These calculated values have been blurred a little, so none is exact

formula, symmetry, case, functional, remark, result
GeO2, P3121, "P migration by the interstitial mechanism, α-quartz, charge +5", approximate r²SCAN, -, [0 0 1] migration barrier 2.73 eV
Si2N2O (disilicon dinitride oxide), "Cmc21, no. 36", "diffusion of interstitial Zn, orthorhombic, charge state +2", approximate r²SCAN, -, [0 0 1] migration barrier 1.08 eV
zinc-blende GaAs, F-43m, Se on As's site next to a vacancy of As, approximate HSE, the host may rearrange around Se_As–v_As(0); Se_As–v_As can rearrange into a lower defect; v_As can rearrange into a lower defect, "pairing energy (neutral defects, positive means attraction) 1.32 eV"
hexagonal lanthanum oxide, "P-3m1, no. 164", vacancy-Ge pair (VLa–GeLa), approximate HSE, the host may rearrange around Ge_La–v_La(+1); Ge_La–v_La can rearrange into a lower defect; the host may rearrange around v_La(0), "pairing energy ((Ge_La–V_La)^+1 formed from Ge_La^+1 + V_La^0, positive means attraction) 0.73 eV"
4H-silicon carbide, -, O-N pair (OC–NC), approximate HSE, -, E(+2/+1) - E_VBM 1.28 eV
monoclinic hafnium oxide, -, Ti-N pair (TiHf–NO), approximate HSE, -, "pairing energy ((N_O–Ti_Hf)^-3 formed from N_O^-1 + Ti_Hf^-2, positive means attraction) -0.62 eV"
GaP (gallium phosphide), -, "diffusion of interstitial Mg, charge state +2", approximate HSE, -, migration barrier in all three dimensions 1.08 eV
beta-gallium oxide, "C2/m, no. 12", vacancy-Al pair (VGa–AlGa), approximate HSE, Al_Ga–v_Ga(+1) can rearrange into a lower defect; Al_Ga–v_Ga can rearrange into a lower defect, E(+1/0) - E_VBM 1.33 eV
α-Al2O3, R-3c, Zn on Al's site next to a vacancy of Al, approximate HSE, Zn_Al–v_Al(+1) can rearrange into a lower defect; Zn_Al–v_Al(0) can rearrange into a lower defect; Zn_Al–v_Al can rearrange into a lower defect, E(+1/0) - E_VBM 0.51 eV
GaN (gallium nitride), -, F-vacancy pair (F_i–V_Ga), approximate HSE, v_Ga–F_i can rearrange into a lower defect; F_i can rearrange into a lower defect, "pairing energy ((V_Ga–F_i)^-2 formed from V_Ga^-1 + F_i^-1, positive means attraction) 1.61 eV"
low quartz (silica), -, O-As pair (O_i–As_Si), approximate HSE, -, "pairing energy (Fermi energy at the valence band edge, positive means attraction) -1.1 eV"
ZnS, F-43m, "Pd migration by the interstitial mechanism, zinc-blende, charge 0", approximate r²SCAN, -, migration barrier in all three dimensions 0 eV